Formula, Functional, ρ [g/cm^3]
non-crystalline Ge0.1Si0.53Te0.14Se0.23, an ML model of a learned potential, 3.77
non-crystalline Ge0.16As0.44Te0.4, an ML model of a learned potential, 5.06
non-crystalline Si0.96Mg0.04O1.96, an ML model of a learned potential, 2.19
"non-crystalline SiSrTiOxNy (Si:Sr:Ti = 51:41:8, O:N = 76:24)", an ML model of a learned potential, 3.54
non-crystalline Ga0.38Si0.08Te0.34S0.2, an ML model of a learned potential, 4.36
"non-crystalline SiLaOxNy (Si:La = 85:15, O:N = 71:29)", an ML model of a learned potential, 3.22
"non-crystalline SiAlOxNy (Si:Al = 86:14, O:N = 81:19)", an ML model of a learned potential, 2.46
non-crystalline Al0.65Mg0.22La0.13O1.39, an ML model of a learned potential, 3.52